Estimates, from a fitted model

Columns: ML-estimated volume per atom [Å³/atom]; ML-estimated thermal conductivity k [W/(cm K)]; ML-estimated bulk modulus [GPa]; ML-estimated isotropic shear modulus [gigapascals]; ML-estimated Debye temperature θ_D [kelvin]
CoCsI$_3$ | 38, 0.0059, 13, 6.1, 110
NiNa$_2$SiO$_4$ | 12.2, 0.034, 80, 37.9, 510
Co$_{10}$Ga$_2$Zn$_2$Pr$_2$O$_{23}$ | 10.1, 0.047, 210, 80, 530
Sr2TiSi2Se8 | 26, 0.0069, 34, 17.2, 220
Ge$_2$Ru [#58] | 15.4, 0.071, 170, 94, 450
TaY$_2$O$_2$ [#139] | 15.9, 0.11, 150, 75, 360
Rb2Cd5Sb4 | 31, 0.009, 26, 10.7, 140
Cd$_3$Cs$_2$S$_4$ | 29, 0.009, 27, 13.2, 180
Cr$_3$Mg$_2$Li$_2$O$_{12}$ | 12.5, 0.032, 51, 30.9, 460
Ru$_3$Hf | 15.1, 0.33, 240, 107, 360
Mg12Na7W12 | 21, 0.22, 54, 31.8, 260
K$_2$TeS$_4$ | 29, 0.010, 17, 9.4, 200
Ru$_2$CrGe$_{0.9}$O$_{0.1}$ | 13.2, 0.057, 250, 124, 450
W$_3$S$_{3.2}$Te$_{0.8}$ | 20, 0.044, 60, 27.0, 190
HgOsF6 | 14.7, 0.013, 24, 11.8, 180
MnH8N4F2 | 8.4, 0.018, 25, 12.9, 370
CoSi$_5$ON$_9$H$_3$ | 11.0, 0.076, 110, 60, 670
S$_2$O$_8$N | 13.9, 0.020, 14, 8.7, 250
AlDy$_4$SbS$_9$ [#41] | 22, 0.0077, 67, 31.2, 280
RbLiH$_2$WO$_5$ | 13.8, 0.011, 28, 14.1, 250
Hf$_{0.9}$Zr$_{0.1}$ | 22, 0.21, 110, 52, 230
ScSrNaSi$_2$O$_7$ | 12.8, 0.022, 100, 52, 540
LaGe$_2$Ru [#63] | 20, 0.10, 110, 47.6, 300
Ti$_5$Ca$_4$Si$_4$O$_{22}$ | 11.5, 0.035, 120, 71, 610